Learned estimates of DFT results for known or invented materials (not first-principles results)

Calculations on NaGaGe2O6 pyroxene with ML-DFT-r2SCAN yield a hole mass of 4.1 m_e.
With ML-DFT-r2SCAN, we obtain for MnTh2Ti3 (Immm) a plasma frequency of 2.70 eV.
Calculations on the (103) surface of ordered In0.5Ga0.25Al0.25As (I-4) with ML-r²SCAN+rVV10 yield an ionization potential of 5.22 eV.
Calculations on the (112) surface of CdSn (P4/mmm) with ML-r²SCAN+rVV10 yield a surface energy of 0.53 J/m².
With ML-r²SCAN+D3, we obtain for a-Ga–Ge–Te–Se (43 at.% Ga, 5 at.% Ge, 7 at.% Te and 45 at.% Se) (remark: a learned potential made the glass) a formation energy of -0.53 eV/atom.
With ML-r²SCAN+rVV10 with HSE06 band edges, we obtain for a Fe (110)/CaO (110) stack an electron barrier of 1.79 eV.
With ML-r²SCAN+rVV10, we obtain for a Nb3B4 (001)/La2Zr2O7 (110) junction (remark: this method failed a lab check) a work of separation of 1.36 J/m².
Calculations on Eu4Hf4Mg3WO20 (Pbcn) with ML-DFT-r2SCAN yield an electronic permittivity by r2SCAN of 4.62.
Calculations on a vacant N site in C22H16Cl2N6O4 (P-1) with ML-DFT-HSE06 (remark: further charges may be stable) yield a transition level above valence band (+1/0) of 0.45 eV.
Calculations on Nb3Ga on ZnSe(001) with ML-r²SCAN with HSE06 band edges (remark: this method failed a lab check) yield an electron barrier of 1.20 eV.
With ML-DFT-r2SCAN, we obtain for the B–Y exchange defect in YScBe2B2 (P-3m1) (charge: 0) an energy to exchange two nearby atoms of 7.81 eV.
Calculations on N on O's site in SrCa5O6 (C2/m) (in the growth that favours it most) with ML-r²SCAN with HSE06 band edges (remark: further charges may be stable) yield a formation energy with Fermi level in mid gap of 1.08 eV.
Calculations on FrCuAu2S2 (C2/m) with ML-r²SCAN+rVV10 yield a predicted band gap of 1.59 eV.
Calculations on the SrSnO3–K0.5Ag0.5NbO3 heterointerface on a (001) LaAl0.75Sc0.25O3 substrate with an ML model of a dielectric-dependent hybrid with spin–orbit coupling (remark: this method failed a lab check) yield an electron barrier from the first layer into the second of -1.13 eV.
With ML-DFT-HSE06, we obtain for K2Na4Ca3Ti12N6 (Pm) a predicted band gap of 0.00 eV.
Calculations on monoclinic Ga2O3 (100) on a CuGaSe2 (101) substrate with ML-r²SCAN+rVV10 with HSE06 band edges yield a valence offset (film less substrate) of -2.80 eV.
Calculations on YPdGe (P2_13) with ML-DFT-r2SCAN yield a bulk modulus of 102 GPa.
Calculations on TaCo3B2 (R-3m) with ML-DFT-r2SCAN yield a predicted band gap of 0.00 eV.
Calculations on a-Si0.72P0.15Mg0.13Ox with ML-r²SCAN with HSE06's shift (remark: a learned potential made the glass; this method failed a lab check) yield a predicted Tauc gap of 7.22 eV.
Calculations on Fr2NaPBr6 (Pma2) with ML-HSEsol yield a predicted band gap of 3.14 eV.
Calculations on the (100) surface of CuC2N8·H2O (C2/c) with ML-r²SCAN+rVV10 yield a surface energy of 0.29 J/m².
Calculations on SrAsSbO6 (P-31c) with ML-DFT-r2SCAN yield a mean electron effective mass of 0.46 electron masses.
Calculations on a vacant Ta site in Sr5Ta4O15 (P-3m1) (at the allowed chemical potentials that minimize its formation energy) with ML-r²SCAN with HSE06 band edges (remark: further charges may be stable) yield a formation energy with Fermi level in mid gap of 2.74 eV.
With ML-DFT-r2SCAN, we obtain for Re3Mg7In4 (C2/m) a plasma frequency of 3.00 eV.
Calculations on a-Sc0.56Ti0.26B0.18Ox with ML-DFT-r2SCAN (remark: a learned potential made the glass) yield a predicted gap with tail states of 3.27 eV.
Calculations on the (100) surface of Na2Zn2Si2O7 (Ama2) with ML-DFT-r2SCAN yield a surface energy of 0.82 J/m².
Calculations on amorphous Ge56Se20Te24 with ML-r²SCAN+rVV10 (remark: a learned potential made the glass) yield a formation energy of 0.02 eV/atom.
Calculations on La17Ga15O48 (P4/nmm) with ML-DFT-r2SCAN yield an electronic permittivity of 4.48.
With ML-r²SCAN+rVV10 with HSE06 band edges, we obtain for Fm-3m Ag(111) on P42/ncm AuBr(001) (remark: this method failed a lab check) an electron barrier of 0.95 eV.
With ML-DFT-r2SCAN, we obtain for Mg4Ta2O9 (P1) a static dielectric constant of 14.2.
Calculations on Co3Rh3In2P (P-6) with ML-r²SCAN+rVV10 yield a predicted band gap of 0.00 eV.
Calculations on the (10-10) surface of ScZrHgB3 (P-3m1) with an ML model of the study of adsorption in HSE06+D4 (starting from r²SCAN's structures) yield an adsorption energy of H by HSE06+D4 of -1.16 eV.